| crystal | symmetry | system | functional | result |
|---|---|---|---|---|
| orthorhombic ZnAl<sub>4</sub>Se<sub>7</sub> | Cmcm, orthorhombic | - | ML-r2SCAN | hole mass 1.4 m_e |
| orthorhombic PbLa<sub>2</sub>S<sub>4</sub> | Pnma, orthorhombic | - | ML-r2SCAN | hole mass 2.0 m_e |
| monoclinic Rb<sub>2</sub>LaBiS<sub>4</sub> | P2/m, monoclinic | - | ML-r²SCAN+rVV10 | hole mass 1.2 m_e |
| Li2InAlTe4 | Pc | - | ML-r²SCAN+rVV10 | hole mass 0.8 m_e |
| orthorhombic KAg(N<sub>3</sub>)<sub>4</sub> | Immm, orthorhombic | - | ML-r2SCAN | hole mass 5 m_e |
| orthorhombic MgSb<sub>2</sub> | Pna2<sub>1</sub>, orthorhombic | - | ML-r²SCAN+rVV10 | hole mass 0.7 m_e |
| Cs2ZrAs2Se6 | P-3m1 | - | ML-r2SCAN | hole mass 0.8 m_e |
| orthorhombic AlSiCN | Pmc2<sub>1</sub>, orthorhombic | carriers: holes | ML-HSE06 with spin-orbit coupling where it matters, averaged at 300 K | mean hole mass in HSE06 0.7 mₑ |
| trigonal LiAgPuCl<sub>6</sub> | P-31c, trigonal | - | ML-r²SCAN+U+rVV10 | hole mass 3 m_e |
| triclinic C<sub>30</sub>H<sub>28</sub>CuN<sub>8</sub>O<sub>6</sub>Fe<sub>2</sub> | P-1, triclinic | - | ML-r²SCAN+rVV10 | hole mass 23 m_e |
| orthorhombic ordered K<sub>0.75</sub>Na<sub>0.25</sub>GaO<sub>2</sub> | Pca2<sub>1</sub>, orthorhombic | - | ML-r2SCAN | hole mass 10 m_e |
| CaTh(PO4)2 | Pc | - | ML-r2SCAN | hole mass 6 m_e |
| orthorhombic Rb<sub>2</sub>PbTe<sub>2</sub> | Ibam, orthorhombic | - | ML-r2SCAN | hole mass 1.9 m_e |
| triclinic C<sub>15</sub>H<sub>13</sub>ClAs<sub>2</sub>O<sub>2</sub>S | P-1, triclinic | - | ML-r²SCAN+rVV10 | hole mass 9 m_e |
| Cl9H9BrCuN5 | P-1 | - | ML-r²SCAN+rVV10 | hole mass 9 m_e |
| tetragonal HgGa<sub>2</sub>Te<sub>4</sub> | I-4, tetragonal | - | ML-r²SCAN+rVV10 | hole mass 0.5 m_e |